monoclinic Ga2VO4(OH)3 (space group C2/m); ML-r²SCAN shifted to the HSE06 gap; long-wavelength Δn 0.07
triclinic C6H9Cl3N2S5Sn (space group P-1); ML-r²SCAN+rVV10 shifted to the HSE06 gap; static refractive index n(0) 1.9